Surrogate-model predictions

surrogate HSE06 predicts that the Si-on-Be substitution next to a vacant O site in wurtzite BeO (space group P63mc) (remark: shallow levels aren't counted) has a +2/+1 level, VBM-referenced of 5.8 eV. estimated HSE06 predicts that an extra, interstitial H atom beside Mo in place of one La atom in A-La2O3 has a binding energy for Mo_La(0) + H_i(-1) → Mo_La–H_i(-1) of 0.5 eV.